1. monoclinic As1 Dy1 Fe1 H1 S4 (C2/m), T = 300 K: ML-r2SCAN+rVV10 thermal diffusivity of the lattice 1.01 mm²/s
2. cubic Cd8 S7 Se1 (F-43m), T = 300 K: ML-r2SCAN+rVV10 thermal diffusivity of the lattice 5.1 mm²/s
3. orthorhombic Bi1 Sc1 Se3 (Pnma), T = 300 K: ML-r2SCAN+rVV10 thermal diffusivity of the lattice 1.04 mm²/s
4. CaFe2S4 (P21/c), at 300 K: ML-r2SCAN thermal diffusivity of the lattice 0.65 mm²/s
5. rhombohedral Br1 H2 In1 (R-3m), T = 300 K: ML-r2SCAN+rVV10 thermal diffusivity of the lattice 1.52 mm²/s
6. Sr2CoTaO6 (Fm-3m), at 300 K: ML-r2SCAN+U thermal diffusivity of the lattice 3.19 mm²/s
7. trigonal Lu4 Mg1 O13 Si3 (P-3), T = 300 K: ML-r2SCAN thermal diffusivity of the lattice 1.09 mm²/s
8. Rb4In4Si7O22 (Fdd2), at 300 K: ML-r2SCAN thermal diffusivity of the lattice 0.62 mm²/s
9. monoclinic Hf1 I8 Zr1 (P2), T = 300 K: ML-r2SCAN thermal diffusivity of the lattice 0.42 mm²/s
10. BaZnNi(PO4)2 (P-1), at 300 K: ML-r2SCAN+U thermal diffusivity of the lattice 1.08 mm²/s
11. MgHg2Se3 (Cc), at 300 K: ML-r2SCAN thermal diffusivity of the lattice 0.293 mm²/s
12. triclinic Be1 O40 Ti16 V7 (P1), T = 300 K: ML-r2SCAN+U thermal diffusivity of the lattice 2.85 mm²/s